Approximate values from a learned model for possibly hypothetical materials (not calculations)

[ML-r2SCAN] Au2Ga on GaAs(001): specific interface energy γ_i = 0.53 J m-2
[ML-r2SCAN] HfC/SiGe(110) contact: specific interface energy γ_i = 1.06 J m-2